* a-SiO₂/a-HfO₂ heterostructure with a ternary oxide interlayer of 75 cation% Ag and 25 cation% Y: ML-DFT (r2SCAN) (remark: a learned potential made the glass; this method failed a lab check; the HfO2 is largely crystalline) threshold shift -0.892 V